# Machine-learning estimates for real and hypothetical materials (not calculations)

According to ML-r²SCAN+rVV10 with HSE06 band edges, Ag(001) deposited on CaWO4(001) has a φ_Bn of 0.98 eV.

At the ML-r²SCAN on a learned potential's paths level, nitrogen vacancy (V_{N}) diffusion in ScSbN in I4/mmm, #139 (path: the easiest) shows a migration energy of 1.07 eV.

At the ML model of a dielectric-dependent hybrid+SOC level, PbSnO3/K0.5Na0.5NbO3 on LaScO3(001) (remark: this method failed a lab check) shows a valence band step from K0.5Na0.5NbO3 to PbSnO3 of 0.29 eV.

At the ML-r2SCAN level, Rb2Na(CO3)2 in R-3m shows a shear modulus of 15.2 GPa.

At the ML-r²SCAN+rVV10 with HSE06 band edges level, tetragonal SnF4(001)/trigonal SiO2(01-11) shows a valence band step from SiO2 to SnF4 of -2.11 eV.

According to ML-r²SCAN+rVV10, the WCu2Te4 homobilayer (remark: this method failed a lab check) has a work of adhesion (W_ad) of 0.338 J m-2.

At the ML-r2SCAN level, a dilute Al solute in Ru in P63/mmc shows a heat of solution ΔH_sol from the pure element of -0.64 eV.

According to ML-HSE06+SOC, the interface of Ga0.9375In0.0625P with InP (substrate: GaSb(001)) (remark: this method failed a lab check) has a valence band step from InP to In0.0625Ga0.9375P of 0.39 eV.

At the ML-r2SCAN level, TlO2H in P4/nmm, #129 (remark: without LO-TO splitting) shows a highest Γ-point phonon frequency of 2951 cm-1.

At the ML-r2SCAN level, intermetallic Cu2Sc6Tl in R32, #155 shows a bulk elastic modulus of 73 GPa.

According to ML-r2SCAN, the (001) surface of Ba3Zr2O7 in I4/mmm (from the bulk band edges) has a valence band maximum below the vacuum level of 4.05 eV.

According to ML-r2SCAN, a crystalline Ir3HfN4 gate electrode on ZrO2, with 7 O/nm² at the interface (remark: a learned potential made the glass) has a rigid work of separation of 3.69 J m-2.

According to ML-r2SCAN, a crystalline Ta3V gate electrode on HfO2, with 2 O/nm² at the interface (remark: a learned potential made the glass; this method failed a lab check) has an effective work function (EWF) of 3.84 eV.

According to ML-r2SCAN, RbLiZnSe2 (rubidium lithium zinc selenide) in I-4m2, #119 has a predicted E_g of 2.44 eV.

According to ML-r2SCAN, the (010) surface of CaGdZn4 in Imm2 has a surface energy per unit area of 1.10 J m-2.

According to ML-r²SCAN+rVV10, CaAg2GeSe4 in Pmn21 (remark: without LO-TO splitting) has a highest Γ-point phonon frequency of 286 cm-1.